These calculated values have been blurred a little, so none is exact.

When Cu on Ga's site next to a vacancy of As in zinc-blende GaAs (F-43m) (remark: v_As can rearrange into a lower defect) is treated with approximate r²SCAN, the binding energy E$_{b}$ ($\mathrm{Cu_{Ga}}^{2-}$ + $\mathrm{V_{As}}^{+}$ → ($\mathrm{Cu_{Ga}}$-$\mathrm{V_{As}}$)$^{-}$, energy released on pairing) is 0.82 eV.
We report the approximate HSE binding energy E$_{b}$ ($\mathrm{Ga_{Al}}^{0}$ + $\mathrm{N_{i}}^{3+}$ → ($\mathrm{Ga_{Al}}$-$\mathrm{N_{i}}$)$^{3+}$, energy released on pairing) for interstitial nitrogen next to a gallium-for-aluminum substitution ($\mathrm{N_{i}}$–$\mathrm{Ga_{Al}}$) in 2H-AlN as 0.62 eV.
With the approximate HSE functional, the binding energy E$_{b}$ ($\mathrm{Ca_{Y}}^{-}$ + $\mathrm{Ge_{Y}}^{3-}$ → ($\mathrm{Ca_{Y}}$-$\mathrm{Ge_{Y}}$)$^{4-}$, energy released on pairing) for Ca on Y's site next to Ge on Y's site in cubic Y2O3 (Ia-3) (remark: some electrons of Ca_Y–Ge_Y(-4) may be the host's own; some electrons of Ge_Y(-3) may be the host's own) works out to -0.49 eV.
If you need the binding energy E$_{b}$ ($\mathrm{Y_{Hf}}^{-}$ + $\mathrm{V_{O}}^{2+}$ → ($\mathrm{Y_{Hf}}$-$\mathrm{V_{O}}$)$^{+}$, energy released on pairing) for a missing oxygen atom next to an yttrium-for-hafnium substitution (VO–YHf) in HfSiO$_{4}$ (I4$_{1}$/amd, #141), approximate HSE gives about 1.04 eV.
Entry for a magnesium-for-gallium substitution next to a carbon-for-oxygen substitution (MgGa–CO) in β-Ga$_{2}$O$_{3}$ (C2/m, #12) (remark: C_O–Mg_Ga(+5) has rearranged away from the named sites; C_O–Mg_Ga(+5) may not be converged; the host may rearrange around C_O–Mg_Ga(+5); C_O(+5) may not be converged): approximate HSE binding energy E$_{b}$ (Fermi level at the host's own trapped hole's level, energy released on pairing) = about 4.09 eV.
